Properties predicted by machine learning for known or invented materials (not calculations):

[ML-HSE06 hybrid DFT] Al2MoO6 (P42/mnm): estimated energy band gap = 2.06 eV
[ML-HSE06 hybrid DFT] Be7CoSe8 (F-43m): estimated energy band gap = 2.75 eV
[ML-HSE06 hybrid DFT] K2GeSe2 (P21/m): estimated energy band gap = 1.78 eV
[ML-HSE06 hybrid DFT] Bi12WO20 (I23): estimated energy band gap = 0.37 eV
[ML-HSE06 hybrid DFT] Sr4PbS5 (I4): estimated energy band gap = 3.23 eV
[ML-QSGW] Ga10Si3Sn2S5 (I-42m): estimated energy band gap = 1.75 eV
[ML-HSEsol] Sr2Al3O6 (I-43m): estimated energy band gap = 0.70 eV
[ML-HSE06 hybrid DFT] ReGa26As27 (F-43m): estimated energy band gap = 0.63 eV
[ML-HSE06 hybrid DFT] LiMn7Ni5Se16 (P3m1): estimated energy band gap = 0.00 eV
[ML-GW (G0W0 from r2SCAN)] Li2AsPCl12 (P4/mmm): estimated energy band gap = 3.91 eV
[ML-HSE06 hybrid DFT] Tm2Ir2O7 (Fd-3m) (remark: 4f levels left out): estimated energy band gap = 0.24 eV
[ML-HSE06 hybrid DFT] Bi3AlMo2O12 (P21): estimated energy band gap = 3.79 eV
[ML-HSE06 hybrid DFT] Ti10Fe15N3Cl2O30 (Cc): estimated energy band gap = 1.40 eV
[ML-HSE06 hybrid DFT] NaBaY3P4 (P-1): estimated energy band gap = 0.90 eV
[ML-G0W0 with spin-orbit coupling] inverse perovskite Sr3GeO (Pnma): estimated energy band gap = 0.89 eV
[ML-HSE06 hybrid DFT] PtAlVO6 (P-31c): estimated energy band gap = 1.62 eV